Estimates, from a fitted model

For each compound: ML-estimated highest phonon frequency [cm⁻¹]; ML-estimated thermal conductivity [W/(cm K)]; ML-estimated formation enthalpy per atom [eV/atom]; ML-estimated coefficient of thermal expansion [10⁻⁶/K]
Ce2Na3Si6BN12, 1169 0.068 -1.39 6.7
PtISe2, 228 0.0181 -0.24 16
Ba2Ge2FeO7, 841 0.0210 -2.44 9
Be2(BO3)(ONa)·Na2O, 1408 0.0268 -2.53 16
Fe0.7Pt0.3Si2, 451 0.161 -0.34 9
NbDyBa2S6, 422 0.0086 -1.97 12
CdPtS3, 360 0.0409 -0.49 10
Nb2AlFe2La2O12, 861 0.0198 -2.95 8.0
HfLi5N3, 722 0.0434 -1.00 16
Al2SrP2, 438 0.085 -0.93 9
aluminum iodate, 879 0.0158 -0.88 23
C6Rb4N4Se, 2149 0.0118 -0.21 31
RbMg (space group I41/acd), 206 0.097 0.05 42
Rb0.02Cs1.98PtF6 (space group P-3m1, #164), 585 0.0097 -2.37 32
KCdBi, 136 0.0134 -0.36 27
C2CuGd (space group P4/mmm), 1199 0.135 -0.21 10
SeC4N4, 2482 0.0405 0.59 27
Ge0.2Si0.8O2, 1174 0.0409 -2.92 11
CsAsSe6, 303 0.0056 -0.38 29
Sr7S8, 201 0.092 -2.42 13
Sn0.94Ba0.06Te, 55.3 0.0201 -0.38 19
AgTe9Br4, 188 0.0054 -0.22 23
Ru2FeO6, 744 0.119 -1.24 6.7
Pt3Ir5O, 316 0.363 -0.04 6.7
ErRbP2O7 (space group P2_1/c, #14), 1204 0.0157 -3.00 14
TbGd0.8Ho0.2O3, 630 0.0222 -3.82 9
Hf3BC2, 699 0.402 -1.05 6.4
AuGaTe, 224 0.0208 -0.32 16
AsIO, 645 0.0201 -0.77 25
Ru4SrO12, 757 0.0394 -1.24 9
FeZrP, 404 0.089 -1.11 10
CaIr0.52Pt0.48O3, 678 0.0439 -1.89 10